ML estimates for real and hypothetical materials.

When triclinic DyBO3 (space group P-1, No. 2) is calculated with ML-r2SCAN0 (remark: without LO-TO splitting), the ω_max(Γ) is 1415 cm-1.